Estimates for ideal, clean interfaces

tetragonal CoPt(101) with a hexagonal PtSn(10-11) overlayer / ML-r2SCAN+rVV10 / work of interfacial separation 2.82 J/m2